Values estimated by a neural network for real and hypothetical materials (not first-principles results):

Within ML-r2SCAN+rVV10 with HSE06 band edges, Ba2ZrO4 (001) deposited on PrAlO3 (10-14) (remark: 4f levels left out) is found to have a VBO (film − the substrate) of 1.42 eV. Ho2O3 (100) deposited on Sm2O2Te (103) was studied in ML-r2SCAN+rVV10 with HSE06 band edges (remark: 4f levels left out), where its VBO (film − the substrate) equals -2.71 eV. Within ML-r2SCAN+rVV10 with HSE06 band edges, Si (110) deposited on CaCd2Sb2 (0001) is found to have a VBO (film − the substrate) of -0.41 eV. Ga7Te10 (01-12) deposited on cubic ZrO2 (111) was studied in ML-r2SCAN+rVV10 with HSE06 band edges, where its VBO (film − the substrate) equals 3.13 eV. Within ML-r2SCAN+rVV10 with HSE06 band edges, LaOBr (001) deposited on CaF2 (110) is found to have a VBO (film − the substrate) of 1.09 eV. CrSBr (001) deposited on SrS (100) was studied in ML-r2SCAN+rVV10 with HSE06 band edges, where its VBO (film − the substrate) equals -1.13 eV. Within ML-r2SCAN+rVV10 with HSE06 band edges, Rb2HgO2 (001) deposited on Sb2S3 (100) is found to have a VBO (film − the substrate) of 0.96 eV. Ta2O5 (100) deposited on Rh2O3 (100) was studied in ML-r2SCAN+rVV10 with HSE06 band edges, where its VBO (film − the substrate) equals -1.71 eV.